Estimates, from a fitted model

For each compound: ML-estimated shear modulus G [GPa]; ML-estimated total thermal conductivity [W/(cm K)]; ML-estimated characteristic Debye temperature [kelvin]
NbPd2: 80 0.487 350
Na2Ca2Si2O7: 41 0.0217 530
Rh₀.₁Mn₀.₉ (P6₃/mmc): 74 0.097 410
Ga₆Au: 28 0.346 240
Ni3Ag6Sb2S11: 16 0.00452 200
MnIr₂.₅Co₀.₅: 150 0.309 370
AgCdF₃: 21 0.0165 250
PtSi₂: 70 0.301 360
CsCa2Si9: 41 0.109 410
SiNi₂Au: 47 0.251 270
TaNbFe₂O₈ (P4₂/mnm): 80 0.0394 520
Cu₆In₄.₉₈Al₀.₀₂: 35 0.60 260
TeS₂ (P4₃2₁2): 12 0.0169 180
Ni₂SiH₂O₅: 52 0.0473 560
LaCoB4: 130 0.128 650
CrNiPd (Fm-3m): 78 0.320 380